Predictions of a model fitted to DFT for materials that may not exist.

When Gd3V2N6(001) surface [I4/mmm] is calculated with ML-r2SCAN, the work function is 2.64 eV.